Values estimated by a neural network for real and hypothetical materials (not first-principles results).

[ML-HSE06] CdSiAsP [I212121], Cd-site Al (remark: further charges may be stable): (+/0) charge transition level above the VBM = 1.84 eV
[ML-HSE06] TiOGe [P-6m2]: estimated band-gap energy = 0.00 eV
[ML-r²SCAN with HSE06 band edges] Li3P7 [P212121], P-site As (remark: further charges may be stable): (+/0) charge transition level above the VBM = 0.10 eV
[ML-r²SCAN+rVV10 with HSE06 band edges] Cd(0001)/1L-BiOCl contact (remark: this method failed a lab check): n-type barrier height = -0.36 eV
[ML-r²SCAN+rVV10] amorphous indium hafnium zinc oxide (Hf/(In+Hf+Zn) = 0.33, Zn/(In+Hf+Zn) = 0.24) (remark: a learned potential made the glass): density = 7.58 g cm⁻³
[ML-r2SCAN] amorphous SiO2/HfO2 with an oxide layer of 50% Ga and 50% Nb (remark: a learned potential made the glass; this method failed a lab check; the HfO2 is largely crystalline): Vth change = 0.001 V
[ML-r²SCAN+rVV10 with HSE06 band edges] Mo2GaC(0001)/orthorhombic SrZrO3(010) interface (remark: this method failed a lab check): n-type barrier height = 1.61 eV
[ML-r2SCAN] In-doped Ti at 600 K: free energy of solute segregation to grain boundaries = -0.23 eV
[ML-r2SCAN] Pt3In on InP(001): interface energy = 0.12 J m-2
[ML-r²SCAN+rVV10 with HSE06 band edges] Al2SiTe [I-42d], Al-site Mg (remark: further charges may be stable): (0/-) charge transition level above the VBM = 0.50 eV
[ML-r2SCAN] TiHg3WAu6O16 [P3]: static εr = 15.6
[ML-r²SCAN+rVV10] amorphous Se55Si21In16Zr8 oxide (remark: a learned potential made the glass): Young's modulus E = 50.0 GPa